Estimates from a network trained on simulations (not calculations)

ML-DFT-r2SCAN gives amorphous 43.9Nb$_2$O$_5$-40.3TiO$_2$-15.8ZrO$_2$ (mol%) (remark: a learned potential made the glass) a DC dielectric constant of 26. ML-r2SCAN+rVV10 predicts that Sb$_2$Te$_3$As$_2$S$_2$ [R3m, No. 160] (temperature: 300) has a direction-averaged phonon thermal conductivity of the isotopically pure crystal at 300 K from the Boltzmann transport equation with r2SCAN of 1.3 W/(m K). ML-DFT-r2SCAN gives Y2CoGe6 [P1] a modulus of elasticity in shear of 56 GPa. ML-r2SCAN+rVV10 predicts that a (110)-oriented surface of fluorosulfonyl azide (N$_3$SO$_2$F) [Cc, No. 9] has an E$_{surf}$ of 0.1 J m-2. ML-DFT-HSE06 predicts that Ba$_3$Zn$_2$O$_5$ [Fmm2, No. 42] has a predicted bandgap energy of 3.2 eV. ML-r2SCAN+rVV10 with HSE06 band edges gives monolayer α-In2Se3 (octahedral In down) on RuO2(110) (remark: this method failed a lab check) an n-type barrier height of 0.1 eV. ML-r2SCAN+U predicts that KAmCu$_3$NiW$_4$O$_{18}$ [P4/mmm, No. 123] (remark: without LO-TO splitting) has a top zone-centre optical mode of 921 cm⁻¹. ML-DFT-r2SCAN predicts that amorphous Si66Ti34 oxynitride with 33% N (remark: a learned potential made the glass) has a ΔE$_f$ of -2.3 eV atom⁻¹. ML-r2SCAN with HSE06 band edges predicts that Cl on O's site in Mg4ZnO5 [C2/m] (in the growth that favours it most) (remark: further charges may be stable) has a formation energy with the Fermi level at midgap of 2.6 eV. ML-DFT-r2SCAN gives IrBe$_2$Al(111) [F$\bar{4}$3m, No. 216] a work function Φ of 4.2 eV. ML-DFT-r2SCAN predicts that Tc3La on amorphous HfO2 (remark: a learned potential made the glass) has a rigid work of separation of 2.8 J m-2. ML-RPBE predicts that Rh$_2$InIr(110) [Fm$\bar{3}$m, No. 225] has a H adsorption energy (RPBE) of -0.5 eV. ML-r2SCAN+U predicts that CuPdSi$_2$O$_6$ [Pmna, No. 53] has a formation energy per atom of -2.1 eV atom⁻¹. ML-r2SCAN and r2SCAN+rVV10 gives Al$_3$AsSe$_3$ [Fm$\bar{3}$m, No. 225] an electronic contribution to the dielectric constant of 8. ML-r2SCAN+rVV10 gives cubic PbS(100) with a monoclinic PbTi$_3$O$_7$(100) overlayer (remark: this method failed a lab check) a work of separation W$_{sep}$ of 0.5 J m-2. ML-B3LYP predicts that SnSi$_{15}$Se$_{32}$ [I$\bar{4}$, No. 82] has a formation energy per atom of -0.5 eV atom⁻¹. ML-RPBE predicts that ZnMn$_6$Sn$_6$(11$\bar{2}$3) [P6/mmm, No. 191] has a N adsorption energy (RPBE) of -0.2 eV. ML-DFT-r2SCAN predicts that a RuAl contact on InGaP$_2$(001) has an interfacial energy of 0.6 J m-2. ML-DFT-r2SCAN predicts that W$_{60}$Cu$_{40}$ metallic glass (remark: a learned potential made the glass) has an energy of formation of 0.4 eV atom⁻¹. ML-r2SCAN+rVV10 gives amorphous 29.5P$_2$O$_5$-56.1TiO$_2$-14.4Bi$_2$O$_3$ (mol%) (remark: a learned potential made the glass) an energy of formation of -2.6 eV atom⁻¹. ML-r2SCAN+rVV10 with HSE06 band edges gives substitutional Si on the Sb site in silver antimony sulfide (AgSbS$_2$) [Fdd2, No. 43] (remark: further charges may be stable) an E(−/0) - E$_{VBM}$ of 0.5 eV. ML-DFT-HSE06 predicts that substitutional Zr on the Ho site in HoCuS$_2$ [Pnma, No. 62] (remark: further charges may be stable; 4f levels left out) has an E(−/0) - E$_{VBM}$ of 2.5 eV. ML-DFT-r2SCAN predicts that a neutral K vacancy in K2OsNbO6 [Fm-3m] (K-rich) has a ΔE$_f$ of 3.6 eV. ML-r2SCAN+rVV10 predicts that MgRu$_2$SnGe$_4$ [P$\bar{1}$, No. 2] has a modulus of elasticity in shear of 76 GPa.